Compound & Space group & System & Functional & Remark & Result \\
\hline
N1 Ru2 Si2 Zr2 & C2/m, No. 12 & - & ML-r2SCAN & - & interband ε2 (1.25 eV) 24.7 \\
C₆H₅AgN₂S & #19 & - & ML-r2SCAN+rVV10 shifted to the HSE06 gap & - & birefringence at 589 nm 0.26 \\
S9 Ti2 V2 & P$\bar{1}$, No. 2 & for T = 300 K & ML-r2SCAN & - & median free path (heat carriers) 28.0 nm \\
Zr2Pt9Rh & P4/mmm & - & ML-r2SCAN & - & Poisson ratio 0.334 \\
ZnAl2SiO6 & C2/c & - & ML-r2SCAN & - & estimated gap slope with log volume -0.28 eV \\
Ba2CaSi2H8 & P1 & - & ML-r2SCAN+rVV10 & - & density 3.13 g/cm³ \\
La2Zn9Sn3Te6I8Cl18 & P-1 & - & ML-r2SCAN & - & r2SCAN gap without the coupling 1.63 eV \\
Cu2 Si1 Sn1 Ti2 & P3m1, No. 156 & - & ML-r2SCAN & - & absorption of a small sphere in water (400 to 700 nm) 13.0 μm²/μm³ \\
Ag2SnTeS2 & Imm2 & Br on Te's site & ML-r2SCAN+rVV10 with HSE06 band edges & further charges may be stable & transition level below conduction band (+1/0) 0.20 eV \\
Ag1 Al1 Cd1 Te3 & Cm, No. 8 & Ti$_{\mathrm{Al}}$ center & ML-HSE06 & further charges may be stable & transition level below conduction band (0/-1) 0.33 eV \\
Ta6V4FeIr & Cmmm & - & ML-r2SCAN & - & resistivity times mean free path 11.9 ×10⁻¹⁶ Ω m² \\
C1 Ni3 W3 & F$\bar{4}$3m, No. 216 & - & ML-r2SCAN & - & unscreened plasma energy of free electrons 1.92 eV \\